Sb2Te3 monolayer/Ti(10-11)
functional: ML-r2SCAN+rVV10 with HSE06 band edges
remark: this method failed a lab check
Ec − EF at the interface: -0.14 eV

SnSe2 monolayer/Ag(111)
functional: ML-r2SCAN+rVV10 with HSE06 band edges
remark: this method failed a lab check
Ec − EF at the interface: 0.00 eV

monolayer SnSe on PdBi2
functional: ML-r2SCAN+rVV10 with HSE06 band edges
remark: this method failed a lab check
Ec − EF at the interface: 0.60 eV

WSi2N4 monolayer/TiC(100)
functional: ML-r2SCAN+rVV10 with HSE06 band edges
remark: this method failed a lab check
Ec − EF at the interface: 1.39 eV

HfS2 monolayer/Ir(100)
functional: ML-r2SCAN+rVV10 with HSE06 band edges
remark: this method failed a lab check
Ec − EF at the interface: 0.67 eV

Sb2Te3 monolayer/IrTe2
functional: ML-r2SCAN+rVV10 with HSE06 band edges
remark: this method failed a lab check
Ec − EF at the interface: 0.23 eV

h-BN monolayer/Ti3C2Cl2
functional: ML-r2SCAN+rVV10 with HSE06 band edges
remark: this method failed a lab check
Ec − EF at the interface: 3.57 eV

MoS2 monolayer/HfN(100)
functional: ML-r2SCAN+rVV10 with HSE06 band edges
remark: this method failed a lab check
Ec − EF at the interface: 0.32 eV

BiOCl monolayer/graphite
functional: ML-r2SCAN+rVV10 with HSE06 band edges
remark: this method failed a lab check
Ec − EF at the interface: -0.01 eV

monolayer MoTe2 on ZrTe2
functional: ML-r2SCAN+rVV10 with HSE06 band edges
remark: this method failed a lab check
Ec − EF at the interface: 1.17 eV

PtTe2 monolayer/IrO2(110)
functional: ML-r2SCAN+rVV10 with HSE06 band edges
remark: this method failed a lab check
Ec − EF at the interface: 0.81 eV

α-In2Se3 monolayer (tetrahedral In down)/Co(0001)
functional: ML-r2SCAN+rVV10 with HSE06 band edges
remark: this method failed a lab check
Ec − EF at the interface: 0.14 eV

GaS monolayer/HfSiS
functional: ML-r2SCAN+rVV10 with HSE06 band edges
remark: this method failed a lab check
Ec − EF at the interface: 1.19 eV

monolayer PtSe2 on In(101)
functional: ML-r2SCAN+rVV10 with HSE06 band edges
remark: this method failed a lab check
Ec − EF at the interface: 0.62 eV

MoSi2N4 monolayer/ZrSiS
functional: ML-r2SCAN+rVV10 with HSE06 band edges
remark: this method failed a lab check
Ec − EF at the interface: 1.26 eV

monolayer ZrSe2 on WSi2(110)
functional: ML-r2SCAN+rVV10 with HSE06 band edges
remark: this method failed a lab check
Ec − EF at the interface: 0.30 eV